Estimated by a model fitted to DFT

Crystal	Space group	System	Functional	Remark	Result
diamond	-	complex of B at a C site and substitutional Ca on the C sublattice	estimated HSE06	shallow levels aren't counted	ε(-1/-2) − E_V 4.35 eV
4H-SiC	-	F occupying one C site as a nearest neighbour of the Cu interstitial	ML-HSE06	shallow levels aren't counted	charge transition level (+2/+1) below the conduction band minimum 1.3 eV
wurtzite ZnO	P63mc	Ga on the Zn site next to a Na interstitial	surrogate HSE06	-	binding energy with the Fermi level at mid-gap -0.53 eV
zinc-blende SiGe	-	Fe on Si's site next to Zn on Si's site, an ordered alloy	surrogate HSE06	-	defect-pair binding energy for Fe_Si(0) + Zn_Si(0) → Fe_Si–Zn_Si(0) 0.44 eV
C-type Y2O3	-	tantalum on the yttrium site beside boron in place of one yttrium atom	ML-HSE06	-	binding energy of the pair in charge state +2 0.69 eV
bulk 2H-WSe2	-	Sc on W's site next to Ta on W's site	ML-HSE06	-	complex binding energy, Sc_W(-1) + Ta_W(-1) → Sc_W–Ta_W(-2) -0.5 eV
cubic ZnSe	-	substitutional O on the Se sublattice beside La on the Zn site	ML-predicted HSE06	-	binding energy (Fermi level at mid-gap) 0.52 eV
rock-salt MgO	-	Br_i, q = +3	ML-estimated r2SCAN	-	migration barrier 1.44 eV
InGaAs2	-	Se atom at an interstitial site in charge state +2, ordered zinc-blende	ML-predicted HSE06	-	energy barrier for diffusion (excluding formation) 0.99 eV
orthorhombic Si2N2O	-	carbon in place of one silicon atom paired with gallium on the silicon site	surrogate HSE06	shallow levels aren't counted	+1/0 ionization level above the VBM 0.2 eV
InGaZnO4	P2/m	complex of substitutional Na on the Ga sublattice and an extra, interstitial F atom, an ordered alloy	ML-predicted HSE06	-	charge-neutral pair binding energy 1.48 eV
bixbyite In2O3	Ia-3	interstitial Cr next to interstitial Cu	ML-predicted HSE06	shallow levels aren't counted	+5/+3 level relative to the VBM 0.84 eV
monoclinic HfO2	P21/c	Y at a site normally held by Hf next to an extra Be atom between lattice sites	ML-HSE06	-	binding energy (positive if they attract) (Y_Hf(-1) + Be_i(+2) → Y_Hf–Be_i(+1)) 0.66 eV
ceria (CeO2)	Fm-3m	P at a site normally held by O with Sn at a site normally held by Ce as its nearest neighbour	ML-HSE06	-	energy released by the reaction P_O(-1) + Sn_Ce(0) → P_O–Sn_Ce(-1) 1.13 eV
α-Al2O3	-	interstitial Mn next to interstitial O	surrogate HSE06	shallow levels aren't counted	distance of the -2/-3 level below the conduction band 0.24 eV
ZnS	-	Ag_int with charge +2, zinc-blende	surrogate r2SCAN	-	hopping barrier for long-range diffusion 0.49 eV
rutile SnO2	-	Si on Sn's site next to a vacancy of O	estimated HSE06	shallow levels aren't counted	(+1/0) level measured from the valence band maximum 2.8 eV
wurtzite AlN	-	As substituting for N paired with Mg on the Al site	ML-estimated HSE06	shallow levels aren't counted	+2/+1 charge-state transition energy above the VBM 1.03 eV
diamond cubic Si	Fd-3m	Cl_i-Ni_i pair	estimated HSE06	-	complex binding energy with E_F at mid-gap 0.27 eV
zinc-blende ZnTe	-	complex of phosphorus substituting for tellurium and an oxygen atom at an interstitial site	surrogate HSE06	shallow levels aren't counted	0/-1 charge-state transition energy above the VBM 0.45 eV
Ga2O3	C2/m	vacancy-mediated Mn diffusion, β-phase, on Ga's site, paired with a vacancy of Ga, charge -4	estimated HSE06	-	hopping barrier for long-range diffusion 1.99 eV
monoclinic ZrO2	-	vacancy of O next to a vacancy of O	ML-HSE06	-	complex binding energy for total charge +3 -0.24 eV
rhombohedral LaAlO3	-	nearest-neighbor pair of interstitial H and substitutional S on the O sublattice	estimated HSE06	-	association energy for S_O(0) + H_i(+1) → S_O–H_i(+1) 0.37 eV
alpha-quartz SiO2	P3221	V_Si-K_i pair	ML-HSE06	shallow levels aren't counted	depth of the +1/0 level below the CBM 5.73 eV